Learned estimates of DFT results for known or invented materials (not simulated directly)

[ML-r²SCAN+rVV10 with HSE06 band edges] Ta(110) [Im3̄m] deposited on NaH(100) [Fm3̄m] (remark: this method failed a lab check): electron barrier = 0.8 eV
[ML-r²SCAN+rVV10 with HSE06 band edges] YB₂(112̄0) [P6/mmm] deposited on SnO₂(100) [P4₂/mnm] (remark: this method failed a lab check): electron barrier = -0.6 eV
[ML-r²SCAN+rVV10 with HSE06 band edges] Mo₃Si(110) [Pm3̄n] deposited on ZnTe(110) [F4̄3m] (remark: this method failed a lab check): electron barrier = 1.0 eV
[ML-r²SCAN+rVV10 with HSE06 band edges] I4/mmm TiAl3(101) on P4/nmm BaHI(001) (remark: this method failed a lab check): electron barrier = 1.1 eV